Machine-learning estimates for real and hypothetical materials (not first-principles results).

(210)-oriented PtNiBa2O6 surface [#31] by ML-r²SCAN → surface energy γ 0.8 J m-2